a (111)-oriented Hf$_{4}$CN surface (C2/m, no. 12) was studied in an ML model of the study of adsorption in HSE06 (starting from r2SCAN's structures), where its E$_{ads}$ of CO (HSE06) equals -3.57 eV. Ti$_{9}$GeO$_{20}$ (C2/m, no. 12) was studied in ML-HSE, where its estimated E$_{g}$ equals 3.38 eV. Within ML-r2SCAN with HSE06 band edges, Nb3Sn on β-Ga2O3(100) (remark: this method failed a lab check) is found to have a Schottky barrier to the conduction band of 0.41 eV. Within ML-r²SCAN, a CdZr gate on a-ZrO$_{2}$ (remark: a learned potential made the glass; this method failed a lab check) is found to have a metal gate effective work function of 3.70 eV.